{"formula": "Hf5Ge3 on ZnO(000-1)", "xc": "ML-r2SCAN with HSE06 band edges", "remark": "this method failed a lab check", "electron injection barrier [eV]": 0.10}
{"formula": "TaNi2 on InGaP2(001)", "xc": "ML-r2SCAN with HSE06 band edges", "remark": "this method failed a lab check", "electron injection barrier [eV]": 0.82}